# Predictions of a model fitted to DFT for known or invented materials (not first-principles results)

TiGeO<sub>4</sub> (space group I4<sub>1</sub>/amd) / ML-GW (G0W0 from r2SCAN) / predicted band-gap energy 4.79 eV
La<sub>4</sub>MgSc<sub>3</sub>Al<sub>4</sub>Sn<sub>4</sub> (space group Cmmm) / ML-r²SCAN / elastic shear modulus 41.4 GPa
BiSc(BO<sub>3</sub>)<sub>2</sub> (space group R-3) / ML-r2SCAN+rVV10 / predicted band-gap energy 4.26 eV
HfTiTe<sub>4</sub> (2L) / ML-r2SCAN+rVV10 (remark: this method failed a lab check) / interlayer separation energy 0.338 J/m2
BaAlY (space group C2/m) / ML-r2SCAN+rVV10 / bulk modulus K 26.9 GPa
NiGa (space group R-3m), (01-12) face / ML-r²SCAN / electron work function 4.68 eV
scheelite-structured barium tungstate (101) with a nickel monoaluminide (110) overlayer / ML-r2SCAN+rVV10 with HSE06 band edges / Schottky barrier to the conduction band 2.23 eV
SrCa2HfO5 (space group P-1), (011) surface / ML-r²SCAN / VBM depth below vacuum 4.52 eV
Eu<sub>3</sub>IrO<sub>6</sub> (space group R-3), O vacancy hopping, ion charge: -2, path: the easiest / ML-r2SCAN on a learned potential's paths / activation energy for migration 1.15 eV
single-layer platinum ditelluride in contact with magnesium (10-10) / ML-r2SCAN+rVV10 / ideal work of separation (unrelaxed) 0.76 J/m2
Ir<sub>2</sub>Si/SiGe (001) interface / ML-r2SCAN with HSE06 band edges (remark: this method failed a lab check) / Schottky barrier to the conduction band 0.81 eV
diyttrium carbide (10-14)/InGaN<sub>2</sub> (010) [wurtzite (10-10)] interface / ML-r2SCAN+rVV10 with HSE06 band edges (remark: this method failed a lab check) / Schottky barrier to the conduction band -0.10 eV
β-Al<sub>0.5</sub>In<sub>0.25</sub>Ga<sub>1.25</sub>O<sub>3</sub>/β-AlIn<sub>0.25</sub>Ga<sub>0.75</sub>O<sub>3</sub>, (010) orientation, at the in-plane lattice constant of β-In<sub>0.25</sub>Ga<sub>1.75</sub>O<sub>3</sub> / an ML model of a dielectric-dependent hybrid + spin-orbit coupling (remark: this method failed a lab check) / VBO (β-Al<sub>0.5</sub>In<sub>0.25</sub>Ga<sub>1.25</sub>O<sub>3</sub> relative to β-AlIn<sub>0.25</sub>Ga<sub>0.75</sub>O<sub>3</sub>) 0.17 eV
Ba2MgTiS5 (space group Cmc21) / ML-r2SCAN+rVV10 / bulk modulus K 46.4 GPa
a-La<sub>0.66</sub>Al<sub>0.3</sub>Hf<sub>0.04</sub>O<sub>1.52</sub> / ML-r²SCAN (remark: a learned potential made the glass) / ε<sub>s</sub> 20.9
AgBiS<sub>2</sub> (space group R-3) / ML-r²SCAN (remark: without LO-TO splitting) / top zone-centre optical mode 256 1/cm